CrGaCdO$_4$ in Imma was studied in ML-r2SCAN+U+rVV10, where its hole mass (along c) equals 5.2 m_e.